{"formula": "R-3m KHoS2(10-14) on P63/mmc Hf2S(0001)", "xc": "ML-r2SCAN+rVV10", "remark": "this method failed a lab check", "work of separation [J/m²]": 1.7}
{"formula": "R-3m Ba2PCl(10-14)/C2/m Ga2O3(100) interface", "xc": "ML-r2SCAN+rVV10", "remark": "this method failed a lab check", "work of separation [J/m²]": 0.7}
{"formula": "Fm-3m CaF2(110)/R-3 Ba2BiSbO6(01-12) interface", "xc": "ML-r2SCAN+rVV10", "remark": "this method failed a lab check", "work of separation [J/m²]": 0.8}
{"formula": "I-42d ZnGeP2(101) on P63/mmc MgMoN2(10-14), fit 2", "xc": "ML-r2SCAN+rVV10", "remark": "this method failed a lab check", "work of separation [J/m²]": 1.6}
{"formula": "Fm-3m SnTe(100)/P4_2/mnm MoO2(001) interface, fit 4", "xc": "ML-r2SCAN+rVV10", "remark": "this method failed a lab check", "work of separation [J/m²]": 1.0}
{"formula": "Fm-3m Co(100)/P-3m1 MgBr2(0001) interface", "xc": "ML-r2SCAN+rVV10", "remark": "this method failed a lab check", "work of separation [J/m²]": 0.3}
{"formula": "Fm-3m NaCl(110)/Pmc2_1 AlGaN2(010) [wurtzite (10-10)] interface", "xc": "ML-r2SCAN+rVV10", "remark": "this method failed a lab check", "work of separation [J/m²]": 0.8}
{"formula": "Pnma YScO3(100)/P4mm BaTiO3(100) interface, fit 4", "xc": "ML-r2SCAN+rVV10", "remark": "this method failed a lab check", "work of separation [J/m²]": 2.1}